# Learned estimates of DFT results

AuCuSb$_2$Se$_5$Si [Cm, No. 8] by ML-r2SCAN+rVV10 -> isotope-pure κ$_{ph}$ at T = 300 K, averaged over directions (BTE, r2SCAN) 0.67 W m-1 K-1
O$_5$Sr$_3$Ta [C2/m, No. 12] by ML-r²SCAN -> static dielectric constant 20.7
ScAl$_3$N$_4$(010) [wurtzite (11-20)] deposited on CaIn$_2$P$_2$(10-10) by ML-r2SCAN+rVV10 (remark: this method failed a lab check) -> interface separation energy 0.78 J/m2
GePdSr [Pnma, No. 62], (112)-oriented surface by ML-r²SCAN -> surface energy σ 0.79 J/m2
B$_3$Cr$_4$ [C2/c, No. 15] by ML-r²SCAN -> enthalpy of formation -0.32 eV atom⁻¹
Fe$_2$O$_3$(0001)/BaPdS$_2$(110) heterojunction by ML-r2SCAN+rVV10 with HSE06 band edges -> band offset VBM(Fe$_2$O$_3$) − VBM(BaPdS$_2$) -1.37 eV
amorphous Ta0.7Si0.3O2.35 on Ge7Sn by ML-r2SCAN with hybrid band edges (remark: a learned potential made the glass; this method failed a lab check) -> ΔE$_c$ (Ta$_{0.7}$Si$_{0.3}$O$_{2.35}$ relative to Ge$_7$Sn) 2.20 eV
Cd$_3$MgO$_4$ [P-43m, No. 215], silver at the magnesium position (Ag$_{\mathrm{Mg}}$), at the defect's most favorable μ limit by ML-r2SCAN with HSE06 band edges (remark: further charges may be stable) -> defect formation energy E^f for a mid-gap Fermi level 1.84 eV
KTaO3/LaAl0.75In0.25O3 on SrTiO3(001) by an ML model of a dielectric-dependent hybrid with spin–orbit coupling (remark: this method failed a lab check) -> band offset CBM(LaAl$_{0.75}$In$_{0.25}$O$_3$) − CBM(KTaO$_3$) 2.67 eV
Cu$_4$Fe$_2$Sr [I4/mmm, No. 139] by ML-r²SCAN -> estimated bandgap 0.00 eV
Ba$_8$Bi$_3$OV$_2$Zn$_2$ [C2, No. 5] by ML-r2SCAN+U and HSE06 -> electronic contribution to the dielectric constant 10.4
Os(0001)–monolayer HfS$_2$ interface by ML-r2SCAN+rVV10 with HSE06 band edges (remark: this method failed a lab check) -> electron Schottky barrier 0.44 eV